Neural-network predictions.

compound, space group, system, functional, total energy change on exchanging the positions of two nearby atoms [eV]
Ca6Sc7O16, #220, "Sc–Ca antisite pair, charge: 0", ML-r2SCAN, 0.73
Hf2HgBi, #129, "Bi–Hf antisite pair, charge: 0", ML-r2SCAN, 2.22
LaSc5Mg4, #123, "La–Sc antisite pair, charge: 0", ML-r2SCAN, 0.18
RhPt3, Pm-3m, "Pt and Rh on each other's sites, charge: 0", ML-r2SCAN, 0.19
Ho4Mg3Ni2, P2/m, "Mg and Ni on each other's sites, charge: 0", ML-r2SCAN, 1.05
CdAl4Sb4Te, #160, "Al–Cd antisite pair, charge: 0", ML-r2SCAN+rVV10, 0.16
CrSnSbO6, #163, "Sn–Sb antisite pair, charge: 0", ML-r2SCAN+U, 0.58
InGa7As8, F-43m, "Ga and In on each other's sites, charge: 0", ML-r2SCAN+rVV10, -0.22